Estimated by a model fitted to DFT

| compound | case | functional | binding energy (positive if they attract) (Be_i(+2) + K_i(+1) → Be_i–K_i(+3)) [eV] |
|---|---|---|---|
| monoclinic HfO2 | K interstitial and Be at an interstitial site on neighbouring sites | estimated HSE06 | -0.24 |